Values estimated by a neural network for known or invented materials.

Calculations on LiLuAl2Ga2O8 (space group No. 148) with ML-r2SCAN yield a mean lattice thermal conductivity with one isotope of each element at 300 K by the Boltzmann equation in r2SCAN of 6.4 W/(m K).